- CaO(110) with an Au(001) overlayer: ML-r2SCAN+rVV10 (remark: this method failed a lab check) work of separation 1.37 J/m²
- 85B<sub>2</sub>O<sub>3</sub>-15La<sub>2</sub>O<sub>3</sub> glass (mol%): ML-r2SCAN with HSE06's shift (remark: a learned potential made the glass; this method failed a lab check) estimated Tauc gap 6.85 eV
- chalcopyrite In<sub>0.5</sub>Ga<sub>0.5</sub>Sb, neutral vacant In site, at the In-rich extreme: ML-r2SCAN+rVV10 formation energy 2.40 eV
- CsNH2SO3 (Pnma): ML-HSE estimated band gap 7.19 eV
- HfTaCo4Sn5 (P6/mmm): ML-r²SCAN formation energy -0.02 eV per atom
- CaMg3In9 (C2/m), neutral Ca vacancy, Ca-rich: ML-r²SCAN formation energy 1.93 eV
- Ca4Te3S (P-4m2), at 300 K: ML-r2SCAN+rVV10 isotopically pure lattice thermal conductivity 2.57 W/(m K)
- amorphous Ge55Bi25Ta20 oxide: ML-r²SCAN (remark: a learned potential made the glass) static dielectric constant 12.9
- junction between β-AlIn<sub>x</sub>Ga<sub>1−x</sub>O<sub>3</sub> (x = 0.25) and β-Al<sub>1.25</sub>In<sub>0.25</sub>Ga<sub>0.5</sub>O<sub>3</sub> on β-Al<sub>1.5</sub>In<sub>0.25</sub>Ga<sub>0.25</sub>O<sub>3</sub>(010): an ML model of a dielectric-dependent hybrid + spin-orbit coupling (remark: this method failed a lab check) electron barrier from the first layer into the second 0.13 eV
- MoB(110) with a Tl(0001) overlayer: ML-r2SCAN+rVV10 (remark: this method failed a lab check) work of separation 1.54 J/m²
- Zr<sub>71</sub>H<sub>29</sub> glass (2.191 g/cm3): ML-r²SCAN (remark: a learned potential made the glass) static dielectric constant 16.5
- (0001)-oriented GdAl<sub>2</sub>Ga<sub>2</sub> surface (P-3m1): ML-r²SCAN surface energy 0.94 J/m²
- 43ZnO-21WO<sub>3</sub>-19SiO<sub>2</sub>-17GeO<sub>2</sub> glass (mol%): ML-r²SCAN (remark: a learned potential made the glass) static dielectric constant 9.1
- BaTeO<sub>2</sub>(SO<sub>4</sub>) (P2<sub>1</sub>2<sub>1</sub>2<sub>1</sub>): ML-GW (G0W0 from r2SCAN) estimated band gap 6.29 eV
- InP/GaAs0.0625Sb0.9375 on Zn0.125Cd0.875Se(001): ML-HSE06 + spin-orbit coupling (remark: this method failed a lab check) hole barrier from the first layer into the second -0.96 eV
- Mg<sub>3</sub>P<sub>2</sub>O<sub>8</sub>(011) covered by Mg<sub>2</sub>Si(111): ML-r2SCAN+rVV10 (remark: this method failed a lab check) work of separation 0.54 J/m²
- V5Si4 (P41212): ML-GGA-PBEsol shear modulus 94 GPa
- monolayer HfS2 on As(01-12): ML-r2SCAN+rVV10 with HSE06 band edges (remark: this method failed a lab check) electron barrier 0.25 eV
- Mg (magnesium) (I4/mmm), dilute Ir dopant: ML-r²SCAN heat of solution from its element -0.96 eV
- RbZnPO4 (P21/c), interstitial Zn: ML-HSE (remark: further charges may be stable) transition level above valence band (+1/0) 3.14 eV
- Si<sub>0.8</sub>La<sub>0.2</sub>O<sub>0.518</sub>N<sub>0.921</sub> glass: ML-r2SCAN+rVV10 (remark: a learned potential made the glass) density 3.80 g/cm³
- ZrSn<sub>2</sub>Te<sub>6</sub> (C2/m): ML-rev-vdW-DF2 estimated band gap 0.00 eV
- 73.7HfO<sub>2</sub>-17Ta<sub>2</sub>O<sub>5</sub>-9.4SiO<sub>2</sub> glass (mol%): ML-r2SCAN+rVV10 (remark: a learned potential made the glass) Young's modulus 124 GPa
- CsAlGe4Se10 (No. 82): ML-r²SCAN electronic permittivity by r2SCAN 4.57